{"formula": "CaHBr", "sg": "P1, triclinic", "case": "T/K = 300", "xc": "ML-r2SCAN+rVV10", "lattice thermal conductivity without isotope scattering [W/(m K)]": 2.96}
{"formula": "NbHTeSe", "sg": "R3m", "case": "at 300 K", "xc": "ML-r2SCAN+rVV10", "lattice thermal conductivity without isotope scattering [W/(m K)]": 27.2}